Learned estimates of DFT results for possibly hypothetical materials.

When ScIr₂ on GaN (101̄0) is calculated with ML-r2SCAN, the interface energy is 0.97 J m⁻².